A fitted model's guesses

1. PrOF (space group R-3m), neutral V<sub>Pr</sub> center, Pr-rich: ML-r²SCAN energy of formation 13.34 eV